ML-r2SCAN predicts that non-crystalline Sr₀.₆Ga₀.₄O₁.₂ (remark: a learned potential made the glass) has a ΔE_form of -2.71 eV per atom.
an ML model of the study of a defect (r2SCAN, against HSE06's band edges) predicts that interstitial Al in Sn3GeO5 (space group P21) (remark: further charges may be stable) has an E_f(defect) at EF = (EV + EC)/2 for the most favorable chemical potentials of 3.64 eV.
ML-r2SCAN+rVV10 gives BL FeI₂ (remark: this method failed a lab check) an interfacial work of separation of 0.216 J m⁻².
ML-r2SCAN+U gives Mo₃Cu₂O₈ (space group P6₃mc) an average linear thermal expansion coefficient at 300 K of 6.9 ppm/K.
ML-r2SCAN+rVV10 with HSE06 band edges predicts that TiAl(101) on a Ti-terminated PbTiO₃(100) (tetragonal perovskite type) substrate has an electron barrier height of 0.28 eV.
ML-r2SCAN+D3 gives non-crystalline Ge₀.₂₃Si₀.₀₉Se₀.₆₈ (remark: a learned potential made the glass) a ΔE_form of -0.23 eV per atom.
ML-r2SCAN+rVV10 gives CrB-type NiB(111) with a cubic TlBr(110) overlayer (remark: this method failed a lab check) a separation work of 0.73 J m⁻².
ML-r2SCAN, quasi-harmonic to first order predicts that Fe₃MnB₈ (space group P222) has a r²SCAN orientation-averaged coefficient of linear thermal expansion at 300 K of 6.8 ppm/K.
ML-r2SCAN+rVV10 predicts that C₃H₇ZnNO₆ (space group Pna2₁) has an E_f of -0.94 eV per atom.
ML-HSE06 + spin-orbit coupling predicts that the In₀.₅₆₂₅Al₀.₀₆₂₅Ga₀.₃₇₅As/In₀.₁₈₇₅Al₀.₃₁₂₅Ga₀.₅As heterojunction (substrate: In₀.₀₆₂₅Al₀.₉₃₇₅As(001)) (remark: this method failed a lab check) has a band offset VBM(first layer) − VBM(second layer) of 0.26 eV.
ML-r2SCAN with HSE06 band edges predicts that an O vacancy (V(O)) in CaSiO₃ (calcium metasilicate) (space group R-3) (remark: further charges may be stable) has a trap level Et − Ev (+1/0) of 4.14 eV.
ML-r2SCAN+rVV10 gives non-crystalline Ga–Sb (25 at.% Ga and 75 at.% Sb) (remark: a learned potential made the glass) a per-atom formation energy of 0.04 eV per atom.